Source of all values: a machine-learned model estimating the named method's output, not calculations or measurements. Some random noise has been added.

Based on surrogate r2SCAN, the interface segregation energy for the IrO2/Si(110) heterointerface hosting the Ni_i defect (remark: an idealized interface) is estimated at about -0.90 eV.
Entry for a single Ga atom replacing Si at the interface that Si(001) forms with La2Ni3 (remark: an idealized interface): surrogate r2SCAN segregation energy per dopant atom = about -1.01 eV.
When the Al interstitial at the interface between TaAl3 and Ge(110) (remark: an idealized interface) is treated with surrogate r2SCAN, the dopant segregation energy (positive if the dopant prefers the semiconductor interior to every interface site) is -1.5 eV.
For reference, the surrogate r2SCAN interfacial segregation energy (energy at the preferred interface site, taking the semiconductor interior as zero) for interstitial Sc at the boundary between Ge(001) and a film of Sc (remark: an idealized interface) is -1.3 eV.
